Calculated results with some random noise added

* low quartz (SiO2), C(O)-N(O) associate: approximate HSE06 (remark: C_O–N_O(-3) may not be converged) binding energy (positive means attraction) for (C(O)–N(O))[3-] formed from C(O)[2-] + N(O)[-] -1.92 eV
* 4H-SiC (P63mc), Al(Si)-V(Si) associate: approximate HSE06 (remark: Al_Si–v_Si can rearrange into a lower defect; v_Si can rearrange into a lower defect) binding energy (positive means attraction) for (Al(Si)–V(Si))[2-] formed from Al(Si)[-] + V(Si)[-] -0.43 eV
* beta-Ga2O3, Al(Ga)-Zr(Ga) associate: approximate HSE06 binding energy (positive means attraction) for neutral defects -0.45 eV
* monoclinic ZrO2, C(O)-La(Zr) associate: approximate HSE06 (remark: the host may rearrange around C_O(+4)) binding energy (positive means attraction) for (C(O)–La(Zr))[3+] formed from C(O)[4+] + La(Zr)[-] 1.57 eV
* zinc blende SiGe (F-43m), B(Si)-Sb(Si) associate, an ordered alloy: approximate HSE06 (remark: B_Si(-1) can rearrange into a lower defect) binding energy (positive means attraction) for Fermi energy at mid-gap 0.18 eV
* monoclinic HfO2, La(Hf)-Sr(Hf) associate: approximate HSE06 (remark: the host may rearrange around La_Hf–Sr_Hf(0); the host may rearrange around Sr_Hf(0)) binding energy (positive means attraction) for (La(Hf)–Sr(Hf))[0] formed from La(Hf)[0] + Sr(Hf)[0] 0.56 eV
* alpha-Al2O3 (R-3c), F on O's site next to Y on Al's site: approximate HSE06 (remark: some electrons of F_O–Y_Al(-2) may be the host's own) binding energy (positive means attraction) for (F(O)–Y(Al))[2-] formed from F(O)[-] + Y(Al)[0] + e⁻ 2.2 eV
* rutile TiO2, V(O)-H(i) associate: approximate HSE06 (remark: sensitive to the host's soft mode; the atom fills the vacancy) binding energy (positive means attraction) for neutral defects 0.98 eV
* zinc-blende InP (F-43m), Mg on In's site next to Sn on In's site: approximate HSE06 binding energy (positive means attraction) for (Mg(In)–Sn(In))[0] formed from Mg(In)[-] + Sn(In)[+] 0.17 eV
* wurtzite ZnO (P63mc), Al on Zn's site next to a vacancy of O: approximate HSE06 binding energy (positive means attraction) for Fermi energy at the valence band edge -1.16 eV
* wurtzite GaN (P63mc), O(N)-N(i) associate: approximate HSE06 (remark: O_N–N_i(-2) has rearranged away from the named sites) binding energy (positive means attraction) for Fermi energy at the conduction band edge 2.22 eV
* hafnium zirconium oxide (HfZrO4) (Pc), Si(Hf)-W(Hf) associate, an ordered alloy: approximate HSE06 (remark: some electrons of Si_Hf–W_Hf(-3) may be the host's own; some electrons of Si_Hf(-2) may be the host's own) binding energy (positive means attraction) for (Si(Hf)–W(Hf))[3-] formed from Si(Hf)[2-] + W(Hf)[-] 0.22 eV
* cubic In2O3, C(O)-Ge(In) associate: approximate HSE06 binding energy (positive means attraction) for neutral defects 0.93 eV
* hexagonal La2O3, Si(La)-H(i) associate: approximate HSE06 binding energy (positive means attraction) for (Si(La)–H(i))[0] formed from Si(La)[+] + H(i)[-] 0.44 eV
* indium gallium zinc oxide (InGaZnO4) (P2/m), Li(Zn)-Li(Zn) associate, an ordered alloy: approximate HSE06 binding energy (positive means attraction) for (Li(Zn)–Li(Zn))[-] formed from Li(Zn)[-] + Li(Zn)[0] 0.39 eV
* zinc-blende GaAs (F-43m), Mg on Ga's site next to Si on As's site: approximate HSE06 binding energy (positive means attraction) for neutral defects -0.03 eV
* molybdenite (MoS2) (P63/mmc), Cl(S)-Ti(Mo) associate: approximate HSE06 binding energy (positive means attraction) for (Cl(S)–Ti(Mo))[0] formed from Cl(S)[+] + Ti(Mo)[-] 0.98 eV
* hexagonal BN, Si(B)-V(N) associate: approximate HSE06 binding energy (positive means attraction) for (Si(B)–V(N))[2+] formed from Si(B)[+] + V(N)[+] 0.82 eV
* beta-Si3N4, C(N)-P(Si) associate: approximate HSE06 binding energy (positive means attraction) for (C(N)–P(Si))[2+] formed from C(N)[+] + P(Si)[+] -0.25 eV
* w-AlN, Zr(Al)-V(N) associate: approximate HSE06 binding energy (positive means attraction) for (Zr(Al)–V(N))[+] formed from Zr(Al)[+] + V(N)[0] 1.2 eV
* cuprite Cu2O, Zn(Cu)-Zn(Cu) associate: approximate HSE06 binding energy (positive means attraction) for (Zn(Cu)–Zn(Cu))[+] formed from Zn(Cu)[0] + Zn(Cu)[+] 0.73 eV
* cubic Sc2O3 (Ia-3), vacancy of Sc next to interstitial H: approximate HSE06 binding energy (positive means attraction) for (V(Sc)–H(i))[2-] formed from V(Sc)[3-] + H(i)[+] 2.25 eV
* C (Fd-3m), Al(C)-Al(C) associate: approximate HSE06 binding energy (positive means attraction) for (Al(C)–Al(C))[-] formed from Al(C)[-] + Al(C)[0] -0.55 eV
* diamond-cubic Ge, V(Ge)-H(i) associate: approximate HSE06 binding energy (positive means attraction) for (V(Ge)–H(i))[3-] formed from V(Ge)[2-] + H(i)[-] 1.46 eV